Estimates for ideal, clean interfaces

With ML-r2SCAN+rVV10, we obtain for a cobalt(10-10) [P63/mmc]/scandium diboride (10-11) [P6/mmm] stack a work of separation W_sep of 3.49 J/m2.
With ML-r2SCAN+rVV10, we obtain for Cmcm ZrSi(001) on P3221 SiO2(10-10) (remark: this method failed a lab check: work of separation) a work of separation W_sep of 2.9 J/m2.
Calculations on a nickel carbide (11-23) [R-3c]/iridium(111) [Fm-3m] stack with ML-r2SCAN+rVV10 yield a work of separation W_sep of 4.76 J/m2.
With ML-r2SCAN+rVV10, we obtain for Pb(111) on Ti-ended Ti5Si3(0001) (Mn5Si3 structure) (remark: this method has passed no lab check, and failed one on pairs that react) a work of separation W_sep of 1.94 J/m2.
Calculations on an yttrium iodide (0001) [R-3]/CaMg2As2(0001) [P-3m1] stack with ML-r2SCAN+rVV10 yield a work of separation W_sep of 0.26 J/m2.
With ML-r2SCAN+rVV10, we obtain for P-6m2 ZrTe(10-11) on Fm-3m Li2Se(111) (remark: this method failed a lab check: work of separation) a work of separation W_sep of 0.68 J/m2.
With ML-r2SCAN+rVV10, we obtain for P-3m1 Pr2O2S(01-11) on R-3m MgCN2(01-12) a work of separation W_sep of 0.75 J/m2.
With ML-r2SCAN+rVV10, we obtain for P-3m1 Ti2O(01-11) on Fm-3m Co2MnSi(110) a work of separation W_sep of 3.7 J/m2.
With ML-r2SCAN+rVV10, we obtain for a hafnium disilicide (010) [Cmcm]/NdZn(100) [Pm-3m] stack a work of separation W_sep of 3.59 J/m2.
With ML-r2SCAN+rVV10, we obtain for a HgIn(10-14) [R-3m]/lanthanum oxysulfide (0001) [P-3m1] stack (remark: this method failed a lab check: work of separation) a work of separation W_sep of 0.58 J/m2.
With ML-r2SCAN+rVV10, we obtain for a Ti5Se4(110) [I4/m]/titanium disilicide (001) [Fddd] stack a work of separation W_sep of 1.65 J/m2.
With ML-r2SCAN+rVV10, we obtain for Pnma Sr2Ge(100) on Pnma NdBO3(101) a work of separation W_sep of 1.21 J/m2.
Calculations on a tantalum(110) [Im-3m]/SrZn2As2(0001) [P-3m1] stack with ML-r2SCAN+rVV10 (remark: this method failed a lab check: work of separation) yield a work of separation W_sep of 2.4 J/m2.
Calculations on P63/mmc Hf(10-10) on Ccce AuSn4(110) with ML-r2SCAN+rVV10 yield a work of separation W_sep of 2.88 J/m2.
Calculations on Fm-3m Co2MnSn(100) on P63/mmc PdTe(0001) with ML-r2SCAN+rVV10 yield a work of separation W_sep of 3.06 J/m2.
With ML-r2SCAN+rVV10, we obtain for a barium bismuthate (10-1) [C2/m]/silver aluminum telluride (110) [I-42d] stack a work of separation W_sep of 1.55 J/m2.
Calculations on an IrGe4(0001) [P3121]/CoPt(101) [P4/mmm] stack with ML-r2SCAN+rVV10 yield a work of separation W_sep of 2.93 J/m2.
With ML-r2SCAN+rVV10, we obtain for a Hf2Ge(211) [I4/mcm]/hafnium disilicide (021) [Cmcm] stack a work of separation W_sep of 3.17 J/m2.
With ML-r2SCAN+rVV10, we obtain for Fm-3m LiF(100) on I-42d CaGeN2(001) a work of separation W_sep of 0.66 J/m2.
With ML-r2SCAN+rVV10, we obtain for a molybdenum monocarbide (10-11) [P-6m2]/molybdenum mononitride (11-20) [P63mc] stack a work of separation W_sep of 4.14 J/m2.
Calculations on a neodymium phosphate (001) [P21/c]/magnesium silicide (110) [Fm-3m] stack with ML-r2SCAN+rVV10 yield a work of separation W_sep of 1.1 J/m2.
With ML-r2SCAN+rVV10, we obtain for an iron diarsenide (101) [Pnnm]/cobalt chromite (110) [Fd-3m] stack a work of separation W_sep of 1.33 J/m2.
With ML-r2SCAN+rVV10, we obtain for a PrHg(110) [Pm-3m]/TiGa3(112) [I4/mmm] stack a work of separation W_sep of 2.06 J/m2.
Calculations on a copper(I) chloride (110) [F-43m]/magnesium silicon nitride (010) [Pna21] stack with ML-r2SCAN+rVV10 yield a work of separation W_sep of 1.07 J/m2.